# A fitted model's guesses for materials that may not exist (not first-principles results)

Q: What does ML-HSE06 give for Zn4Te3Se(01-12) surface in R3m (from the bulk band edges)?
A: The ionization energy is 5.54 eV.

Q: What does ML-r2SCAN give for LiCu2Ga4 in P4/mmm?
A: The bulk modulus is 83 GPa.

Q: What does ML-HSE06 + spin-orbit coupling give for the InAsP (P content 68.75%)/Zn0.125Cd0.25Mg0.625Se heterojunction grown on In0.25Ga0.75As(001) (remark: this method failed a lab check)?
A: The electron barrier from the first layer into the second is 0.49 eV.

Q: What does ML-r2SCAN with hybrid band edges give for an a-Ti0.6Nd0.4O1.8/GaAs gate stack (remark: a learned potential made the glass; this method failed a lab check; 4f levels left out)?
A: The electron barrier is 1.25 eV.

Task: estimate the ML-r2SCAN result for GdSi/diamond (111).
Answer: interface energy 3.15 J/m²

Q: What does ML-r2SCAN+rVV10 with HSE06 band edges give for Bi2O3 (010) with a CuPd (110) overlayer?
A: The electron barrier is 1.48 eV.

Q: What does ML-r2SCAN+rVV10 give for TbMg (110) on a Ba4Ta2O9 (10-10) substrate (remark: this method failed a lab check)?
A: The work of separation is 0.93 J/m².

Q: What does an ML model of a dielectric-dependent hybrid + spin-orbit coupling give for the K0.5Na0.5NbO3/CaZrO3 heterojunction grown on La0.5Y0.5Al0.5Lu0.5O3(001) (remark: this method failed a lab check)?
A: The electron barrier from the first layer into the second is 2.76 eV.

Task: estimate the ML-HSE06 + spin-orbit coupling result for the In0.0625Al0.1875Ga0.75Sb/In0.125Al0.6875Ga0.1875Sb heterojunction grown on InP(001) (remark: this method failed a lab check).
Answer: hole barrier from the first layer into the second 0.21 eV

Q: What does ML-r2SCAN give for Ge0.23Te0.6S0.17 glass (remark: a learned potential made the glass)?
A: The static dielectric constant is 21.2.

Q: What does ML-r2SCAN with HSE06 band edges give for Al on the Zr site (AlZr) in MgZrN2 in R-3m (remark: further charges may be stable)?
A: The transition level above valence band (0/-1) is 0.05 eV.

Q: What does ML-r2SCAN+rVV10 give for AgMg(110) on TiSi(210) (FeB structure) (remark: this method failed a lab check)?
A: The work of separation is 1.96 J/m².

Q: What does ML-r2SCAN give for Ba5Ir3 in Cmmm?
A: The plasma frequency is 2.22 eV.

Task: estimate the ML-r2SCAN result for HfFe2Ge16Ir4Pd in P4/nmm.
Answer: plasma frequency 2.60 eV

Q: What does ML-DD-RSH-CAM give for Sb on the Sn site (SbSn) in stannite copper magnesium tin sulfide (remark: further charges may be stable)?
A: The transition level above valence band (0/-1) is 1.87 eV.

Q: What does ML-r2SCAN give for amorphous Zr62W22Hf8Ge8 oxide (remark: a learned potential made the glass)?
A: The static dielectric constant is 17.9.